{"compound": "AlIn2P3", "space_group": "Imm2, No. 44", "system": "Li_In defect", "method": "ML-r2SCAN with HSE06 band edges", "remark": "further charges may be stable", "(0/-) CTL above the VBM [eV]": 0.24}
{"compound": "spinel MgEr2Se4", "system": "Zr_Er defect", "method": "ML-HSE06", "remark": "further charges may be stable; 4f levels left out", "(0/-) CTL above the VBM [eV]": 2.40}
{"compound": "ScSe2", "space_group": "C2/m, No. 12", "system": "As_Se defect", "method": "ML-r2SCAN with HSE06 band edges", "remark": "further charges may be stable", "(0/-) CTL above the VBM [eV]": 0.66}
{"compound": "WS2", "space_group": "P63/mmc", "system": "Ni on W's site", "method": "ML-r2SCAN+rVV10 with HSE06 band edges", "remark": "further charges may be stable", "(0/-) CTL above the VBM [eV]": 0.68}
{"compound": "SrAu2O4", "space_group": "I41/a", "system": "interstitial H", "method": "ML-r2SCAN with HSE06 band edges", "remark": "further charges may be stable", "(0/-) CTL above the VBM [eV]": 2.63}
{"compound": "Pb(IO3)2", "space_group": "P21/c", "system": "Pb on O's site", "method": "ML-HSE06", "remark": "further charges may be stable", "(0/-) CTL above the VBM [eV]": 2.79}
{"compound": "Ba3GeO", "space_group": "Pnma, No. 62", "system": "Co_Ge defect", "method": "ML-HSE06", "remark": "further charges may be stable", "(0/-) CTL above the VBM [eV]": 0.42}
{"compound": "FeK4Te3", "space_group": "P-6m2, No. 187", "system": "Fe_Te defect", "method": "ML-HSE06", "remark": "further charges may be stable", "(0/-) CTL above the VBM [eV]": 1.77}
{"compound": "CsRbCo2O4", "space_group": "R3", "system": "Co vacancy", "method": "ML-r2SCAN with HSE06 band edges", "remark": "further charges may be stable", "(0/-) CTL above the VBM [eV]": 1.74}
{"compound": "GeS2", "space_group": "P2_1/c, No. 14", "system": "vanadium substituting for Ge", "method": "ML-DD-RSH-CAM", "remark": "further charges may be stable", "(0/-) CTL above the VBM [eV]": 2.04}
{"compound": "OsTcZnMgO6", "space_group": "R3, No. 146", "system": "N_O defect", "method": "ML-HSE06", "remark": "further charges may be stable", "(0/-) CTL above the VBM [eV]": 0.81}
{"compound": "Rb2S2", "space_group": "R-3, No. 148", "system": "F_S defect", "method": "ML-HSE06", "remark": "further charges may be stable", "(0/-) CTL above the VBM [eV]": 1.11}
{"compound": "CdBaAs2O7", "space_group": "P-1, No. 2", "system": "V_As defect", "method": "ML-HSE06", "remark": "further charges may be stable", "(0/-) CTL above the VBM [eV]": 2.61}
{"compound": "Bi2O3", "space_group": "Pccn", "system": "Pb on Bi's site", "method": "ML-HSE06", "remark": "further charges may be stable", "(0/-) CTL above the VBM [eV]": 0.72}
{"compound": "Ga2Sr3P4", "space_group": "C2/c, No. 15", "system": "V_Sr defect", "method": "ML-HSE06", "remark": "further charges may be stable", "(0/-) CTL above the VBM [eV]": 0.07}
{"compound": "Si2SeS3", "space_group": "Cm", "system": "Al on Si's site", "method": "ML-r2SCAN+rVV10 with HSE06 band edges", "remark": "further charges may be stable", "(0/-) CTL above the VBM [eV]": 1.08}
{"compound": "AuGaAg2Se4", "space_group": "I-4, No. 82", "system": "Se_Ga defect", "method": "ML-r2SCAN with HSE06 band edges", "remark": "further charges may be stable", "(0/-) CTL above the VBM [eV]": 0.49}
{"compound": "CdY4Na4Te8Se", "space_group": "C2/m, No. 12", "system": "V_Na defect", "method": "ML-HSE06", "remark": "further charges may be stable", "(0/-) CTL above the VBM [eV]": 0.02}
{"compound": "TlAlK2S4", "space_group": "P-62c, No. 190", "system": "Al_S defect", "method": "ML-r2SCAN with HSE06 band edges", "remark": "further charges may be stable", "(0/-) CTL above the VBM [eV]": 1.98}
{"compound": "Ca3In2Si3O12", "space_group": "Ia-3d", "system": "Al on Si's site", "method": "ML-HSE06", "remark": "further charges may be stable", "(0/-) CTL above the VBM [eV]": 1.00}
{"compound": "Ca2GeO4", "space_group": "I4/mmm", "system": "Al on Ge's site", "method": "ML-HSE06", "remark": "further charges may be stable", "(0/-) CTL above the VBM [eV]": 0.57}
{"compound": "Ge2SiO6", "space_group": "C2/c, No. 15", "system": "F_O defect", "method": "ML-r2SCAN with HSE06 band edges", "remark": "further charges may be stable", "(0/-) CTL above the VBM [eV]": 4.00}
{"compound": "AlCdCuO3", "space_group": "Cm, No. 8", "system": "V_Al defect", "method": "ML-r2SCAN+rVV10 with HSE06 band edges", "remark": "further charges may be stable", "(0/-) CTL above the VBM [eV]": 0.68}
{"compound": "Hf3TiO8", "space_group": "I-42m", "system": "Sc on Hf's site", "method": "ML-DD-RSH-CAM", "remark": "further charges may be stable", "(0/-) CTL above the VBM [eV]": 1.45}